Machine-learning estimates, not calculations

{"compound": "P63/mmc Ru2B3(10-10) on I4/mmm HfH2(101)", "method": "ML-predicted r2SCAN+rVV10", "work per unit area to separate the interface into two free surfaces [J/m2]": 3.79}
{"compound": "cubic ZrMo2(100) covered by hexagonal Hf5Al3N(10-10)", "method": "ML-predicted r2SCAN+rVV10", "work per unit area to separate the interface into two free surfaces [J/m2]": 3.95}
{"compound": "P63/mmc Ti2AlN(0001) on P6/mmm SrPd5(10-10)", "method": "ML-predicted r2SCAN+rVV10", "work per unit area to separate the interface into two free surfaces [J/m2]": 4.98}
{"compound": "cubic LiF(100) covered by orthorhombic TiB(001)", "method": "ML-predicted r2SCAN+rVV10", "remark": "this method failed a lab check: work of separation", "work per unit area to separate the interface into two free surfaces [J/m2]": 0.85}
{"compound": "P-6m2 WN(10-10) on R-3m KSmS2(10-14)", "method": "ML-predicted r2SCAN+rVV10", "remark": "this method failed a lab check: work of separation", "work per unit area to separate the interface into two free surfaces [J/m2]": 0.59}
{"compound": "hexagonal WN(10-10) covered by rhombohedral PdCoO2(0001)", "method": "ML-predicted r2SCAN+rVV10", "work per unit area to separate the interface into two free surfaces [J/m2]": 3.46}
{"compound": "cubic ScPt3(100) covered by rhombohedral Pd20Te7(01-12)", "method": "ML-predicted r2SCAN+rVV10", "work per unit area to separate the interface into two free surfaces [J/m2]": 3.23}
{"compound": "tetragonal V3S(110) covered by trigonal Ta2C(01-11)", "method": "ML-predicted r2SCAN+rVV10", "work per unit area to separate the interface into two free surfaces [J/m2]": 3.33}
{"compound": "R-3m Pt3Te4(0001) on P63/mmc AuSn(10-10)", "method": "ML-predicted r2SCAN+rVV10", "work per unit area to separate the interface into two free surfaces [J/m2]": 0.69}
{"compound": "cubic ScAuSn(100) covered by cubic C(100)", "method": "ML-predicted r2SCAN+rVV10", "work per unit area to separate the interface into two free surfaces [J/m2]": 2.5}
{"compound": "Mo(110)/YB-ended YB2(11−21) (aluminium diboride type)", "method": "ML-predicted r2SCAN+rVV10", "remark": "this method has passed no lab check, and failed one on pairs that react", "reversible work per unit area to separate the interface into two free surfaces [J/m2]": 4.27}
{"compound": "rhombohedral CuRhO2(01-12) covered by cubic MgO(100)", "method": "ML-predicted r2SCAN+rVV10", "work per unit area to separate the interface into two free surfaces [J/m2]": 2.08}